The ML-estimated formation enthalpy of AcI$_{3}$ (actinium(III) iodide) is on the order of -1.82 eV per atom.